A fitted model's guesses for possibly hypothetical materials (not simulated directly):

Crystal & Symmetry & Method & Result \\
\hline
PtGe2Sn21O48 & C2 & ML-DFT-r2SCAN & E_form -1.8 eV/atom \\
double perovskite Ca2ScSbO6 & - & ML-DFT-r2SCAN & high-frequency dielectric constant ε∞ (r2SCAN) 3.9 \\